Values estimated by a neural network for real and hypothetical materials (not calculations):

Q: What does ML-r²SCAN+U give for SnPO4 (space group Pnma) (at 300 K)?
A: The lattice thermal conductivity at a grain size of 100 nm is 2.10 W m-1 K-1.

Q: What does ML-r²SCAN give for hexagonal Sc3(SeO3)4F (space group P63, #173)?
A: The effective hole mass parallel to the ab plane is 15.2 mₑ.

Task: estimate the ML-r²SCAN result for monoclinic Y12Mn3In2Cu10Si3 (space group Pm, #6).
Answer: charge-current spin polarization P_j 9 %

Q: What does ML-r²SCAN+rVV10 give for tetragonal vanadyl arsenate (space group P4/n, #85) (T = 300 K)?
A: The median phonon group velocity (heat-carrying modes) is 3.15 km/s.

Q: What does ML-r²SCAN give for rhombohedral Y4Ni2RhGa (space group R-3m, #166)?
A: The v_l is 4.57 km/s.

Task: estimate the ML-r²SCAN result for the (112) orthorhombic SmWSb surface (space group Pnma, #62).
Answer: mean in-plane tensile surface stress 1.65 N/m

Task: estimate the ML-r²SCAN result for tetragonal ZnPt2InSi (space group P4/nmm, #129).
Answer: width of the hyperbolic frequency range 0.000 eV

Task: estimate the ML-r²SCAN result for Pt2Ir7 (space group P-62m).
Answer: R at λ = 633 nm 74.5 %